Predictions of a model fitted to DFT for real and hypothetical materials (not calculations).

ML-hybrid DFT (HSE06) run on AgIn2AsS2 (I-4m2), Cl on S's site (remark: further charges may be stable) finished: (0/+) defect level above the top of the valence band = 0.77 eV
ML-r2SCAN with HSE06 band edges run on Hf₃Ba₄O₁₀ (#139), nitrogen atom occupying an oxygen lattice site (N_O) (remark: further charges may be stable) finished: (0/+) defect level above the top of the valence band = 1.44 eV
ML-r2SCAN with HSE06 band edges run on Pr6Ga11NbO28 (C2), Ga on Nb's site (remark: further charges may be stable; 4f levels left out) finished: (0/+) defect level above the top of the valence band = 1.08 eV
ML-hybrid DFT (HSE06) run on VNaO₂F₂ (#4), hydrogen in an interstitial position (Hᵢ) (remark: further charges may be stable) finished: (0/+) defect level above the top of the valence band = 2.47 eV
ML-r2SCAN with HSE06 band edges run on Hf₃Ba₈Sb₄O₂₄ (#65), oxygen interstitial (Oᵢ) (remark: further charges may be stable) finished: (0/+) defect level above the top of the valence band = 0.93 eV
ML-r2SCAN+rVV10 with HSE06 band edges run on CdCuAgGeSe₄ (#82), magnesium atom occupying a copper lattice site (Mg_Cu) (remark: further charges may be stable) finished: (0/+) defect level above the top of the valence band = 0.79 eV
ML-hybrid DFT (HSE06) run on RuTi₄La₅O₁₈ (#146), vanadium atom occupying a titanium lattice site (remark: further charges may be stable) finished: (0/+) defect level above the top of the valence band = 1.44 eV
ML-DD-RSH-CAM run on Zn3BeTe4 (I-42m), Zn on Te's site (remark: further charges may be stable) finished: (0/+) defect level above the top of the valence band = 1.23 eV
ML-r2SCAN+rVV10 with HSE06 band edges run on Au₂O₇Se₂ (#32), fluorine atom occupying an oxygen lattice site (F_O) (remark: further charges may be stable) finished: (0/+) defect level above the top of the valence band = 1.68 eV
ML-hybrid DFT (HSE06) run on Bi12SiO20 (I23), P on Si's site (remark: further charges may be stable) finished: (0/+) defect level above the top of the valence band = 3.61 eV
ML-r2SCAN with HSE06 band edges run on Ga₃TmC₃ (#194), missing carbon atom (v_C) (remark: further charges may be stable; 4f levels left out) finished: (0/+) defect level above the top of the valence band = 0.60 eV
ML-hybrid DFT (HSE06) run on SnS₂ (#166), antimony atom occupying a tin lattice site (Sb_Sn) (remark: further charges may be stable) finished: (0/+) defect level above the top of the valence band = 1.48 eV